Values estimated by a neural network for materials that may not exist (not simulated directly).

Formula & Symmetry & Functional & me* [m_0] \\
\hline
Ag2ZrBr6 & R-3 & ML-r²SCAN+rVV10 & 1.97 \\
Ba2TbCoO6 & P21/c & ML-r²SCAN+U & 2.43 \\
BaRa₂ZnO₄ & P2₁2₁2₁ & ML-r2SCAN & 0.50 \\
K₆Na₃Mg₄Zn₂P₃₁ & R-3 & ML-r2SCAN & 1.02 \\